# Machine-learning estimates for materials that may not exist

[ML-r2SCAN and r2SCAN+rVV10] KSi3O3N3H3Cl [P21/c]: highest polar longitudinal optical phonon frequency = 3718 1/cm
[ML-r²SCAN] Zr2Zn2Co15 [R-3m]: electrical resistivity times electron mean free path (ρ·λ) for transport along the best axis = 15 ×10⁻¹⁶ Ω m²
[ML-r²SCAN] Ga2Cr2Pd [P4/mbm]: R(550 nm) = 51 %
[ML-r²SCAN] SrRhO3 [P63]: cohesive energy of the solid = 5.0 eV atom⁻¹
[ML-r²SCAN] chalcopyrite BeSiP2(1 0 2): half the trace of the surface stress tensor (tensile positive) = 1.3 N/m
[ML-r2SCAN+rVV10] Sb3As [R-3m]: V/N = 27 Å³ per atom
[ML-r²SCAN] BaWTeO5F2 [P21/c]: elastic stiffness C11 = 73 GPa
[ML-r²SCAN] AgSr2SbS4(1 1 0) [Pmn21], from the bulk band edges: EA = 2.9 eV
[ML-r2SCAN+U+rVV10] InFe6Sn4Cl6O14 [C2/c]: E(lowest non-FM order) − E(FM) = -24 meV per magnetic atom
[ML-r²SCAN] CoCu7 [Fm-3m]: ratio of bulk modulus to shear modulus = 2.7
[ML-r²SCAN] Cu2MnCr3Se8 [R-3m]: phonon free energy Fph(200 K) = 10 meV/atom
[ML-r²SCAN] AgRuO4 [C2]: magnetisation μ0M = 0.01 T
[ML-r2SCAN+rVV10 with HSE06 band edges] AlInN2 (110) [wurtzite (10-10)]/GaGeTe (0001) heterojunction: conduction band offset (AlInN2 relative to GaGeTe) = 0.7 eV
[ML-r²SCAN] Ba2GeTeO6 [Pna21]: D_calc = 5.6 g cm⁻³
[ML-r2SCAN+rVV10 shifted to the HSE06 gap] FrSn(C2O4)F [P21/c]: lowest photon energy with direct absorption coefficient α_dir ≥ 1 μm⁻¹ = 4.0 eV
[ML-r2SCAN+rVV10] AgTeSe4 [C2/m]: R(650 nm) = 49 %